{"formula": "V(110)/GaN(101̄0) interface", "xc": "ML-r²SCAN+rVV10", "remark": "this method failed a lab check", "work of separation W_sep [J/m2]": 3.6}
{"formula": "Sr(001)/Sr-terminated SrZrO₃(010) interface", "xc": "ML-r²SCAN+rVV10", "remark": "this method failed a lab check", "work of separation W_sep [J/m2]": 0.9}
{"formula": "Ga(010)/GaPO₄(011̄2) interface", "xc": "ML-r²SCAN+rVV10", "remark": "this method failed a lab check", "work of separation W_sep [J/m2]": 0.8}
{"formula": "Bi(0001)/BaO-terminated BaZrO₃(001) interface", "xc": "ML-r²SCAN+rVV10", "remark": "this method failed a lab check", "work of separation W_sep [J/m2]": 0.3}
{"formula": "Cu₃Au(111)/Ti₅Si₃(101̄0) interface", "xc": "ML-r²SCAN+rVV10", "remark": "this method failed a lab check", "work of separation W_sep [J/m2]": 3.2}
{"formula": "La(111)/CaWO₄(001) interface", "xc": "ML-r²SCAN+rVV10", "remark": "this method failed a lab check", "work of separation W_sep [J/m2]": 1.5}
{"formula": "Cr(110) on CaSnO3(001) (orthorhombic perovskite structure)", "xc": "ML-r²SCAN+rVV10", "remark": "this method failed a lab check", "work of separation W_sep [J/m2]": 3.3}
{"formula": "Ce(111)/ZnO(112̄0) interface", "xc": "ML-r²SCAN+rVV10", "remark": "this method failed a lab check", "work of separation W_sep [J/m2]": 2.4}
{"formula": "Zr(0001)/V₂C(110) interface", "xc": "ML-r²SCAN+rVV10", "remark": "this method failed a lab check", "work of separation W_sep [J/m2]": 4.2}
{"formula": "CoAl(110)/Ni₂Si(210) interface", "xc": "ML-r²SCAN+rVV10", "remark": "this method failed a lab check", "work of separation W_sep [J/m2]": 3.8}
{"formula": "Co(0001)/Zr-terminated ZrB₂(0001) interface", "xc": "ML-r²SCAN+rVV10", "remark": "this method failed a lab check", "work of separation W_sep [J/m2]": 4.7}
{"formula": "V(110) on Ga2O3(010) (β-gallia structure)", "xc": "ML-r²SCAN+rVV10", "remark": "this method failed a lab check", "work of separation W_sep [J/m2]": 3.8}
{"formula": "Ga(010)/PbO(001) interface", "xc": "ML-r²SCAN+rVV10", "remark": "this method failed a lab check", "work of separation W_sep [J/m2]": 0.4}
{"formula": "Os(0001)/BaSO₄(100) interface", "xc": "ML-r²SCAN+rVV10", "remark": "this method failed a lab check", "work of separation W_sep [J/m2]": 0.6}
{"formula": "Sc(0001) on Ta2O5(100) (B-type pentoxide structure)", "xc": "ML-r²SCAN+rVV10", "remark": "this method failed a lab check", "work of separation W_sep [J/m2]": 3.3}
{"formula": "Au(001)/rutile-type GeO₂(101) interface", "xc": "ML-r²SCAN+rVV10", "remark": "this method failed a lab check", "work of separation W_sep [J/m2]": 0.9}